A fitted model's guesses for real and hypothetical materials (not calculations)

## Li7AuN2 (#65)
ML-GGA-PBEsol results
B0: 41.7 GPa

## TiB2 (P6/mmm)
ML-GGA-PBEsol results
B0: 268 GPa

## NiRhIr2 (#25)
ML-r²SCAN+rVV10 results
B0: 319 GPa

## Mn3Cr2TeSe10 (#65)
ML-r²SCAN+rVV10 results
B0: 44.3 GPa

## Ni2AgPd (#12)
ML-r²SCAN results
B0: 160 GPa

## NbMnAs2 (Pnma)
ML-r²SCAN+rVV10 results
B0: 111 GPa

## ScBeCo (#194)
ML-r²SCAN results
B0: 105 GPa

## C3Co2TaGe9 (#5)
ML-r²SCAN+U results
B0: 124 GPa

## La2GeTe4 (#74)
ML-r²SCAN+rVV10 results
B0: 40.4 GPa

## Ag4NiIrGe2 (#187)
ML-r²SCAN results
B0: 131 GPa

## CaYB4Ir3Rh3 (P4/nmm)
ML-r²SCAN results
B0: 210 GPa

## LiBa3Ru2Nb2Se12 (P4mm)
ML-r²SCAN results
B0: 39.0 GPa